Formula & Space group & Method & Remark & Result \\
\hline
C$_{10}$H$_{10}$OS & P-1 & ML-r²SCAN+rVV10 & - & estimated band gap 2.9 eV \\
junction between ZnS and Al$_{0.25}$Ga$_{0.75}$P, (001) orientation, at the in-plane lattice constant of InAs & - & ML-HSE06+SOC & this method failed a lab check & electron barrier from the first layer into the second -0.2 eV \\
Li2Nb2MgHfZr3N8 & P3m1 & ML-GGA-PBEsol & - & resistivity at 300 K 51 μΩ cm \\
Ba0.5Sr0.5ZrO3/La0.5Y0.5LuO3 on NdScO3(001) & - & an ML model of a dielectric-dependent hybrid+SOC & this method failed a lab check & hole barrier from the first layer into the second -1.0 eV \\
Cd$_{12}$Ba$_{8}$Te$_{15}$Se$_{5}$ & P2$_{1}$ & ML-HSE06 with spin-orbit coupling & - & estimated band gap 1.7 eV \\
Pd(111) bonded to ζ-Fe2N-structured W$_{2}$C(111) & - & ML-r²SCAN+rVV10 & this method failed a lab check & work of separation 4.0 J/m² \\
Ru$_{2}$Si/InGaP$_{2}$(001) metal-semiconductor junction & - & ML-r²SCAN & - & interface energy 0.6 J/m² \\
Mn$_{3}$Sr$_{4}$O$_{10}$ & P3$_{1}$21 & ML-r²SCAN+U & without LO-TO splitting & top optical phonon 759 cm⁻¹ \\